Surrogate-model predictions

Crystal  Symmetry  Case  Theory  Result
cubic BN (boron nitride)  F$\bar{4}$3m  calcium–hafnium complex (Ca$_{B}$–Hf$_{B}$)  estimated HSE06  association energy for (Ca$_{B}$-Hf$_{B}$)′′ from Ca$_{B}$′ + Hf$_{B}$′ (energy cost of separating the pair) 0.39 eV
α-alumina  -  yttrium–manganese complex (Y$_{Al}$–Mn$_{i}$)  estimated HSE06  association energy for neutral pair from neutral constituents (energy cost of separating the pair) 0.35 eV
beta-Si3N4  P63/m  Hf on Si's site next to interstitial C  ML-HSE06  association energy for Fermi energy at mid-gap (energy cost of separating the pair) 0.77 eV
HfZrO4  Pc  Ag on Hf's site next to Mg on Hf's site, an ordered alloy  estimated HSE06  association energy for (Ag$_{Hf}$-Mg$_{Hf}$)′ from Ag$_{Hf}$′ + Mg$_{Hf}^{×}$ (energy cost of separating the pair) 1.31 eV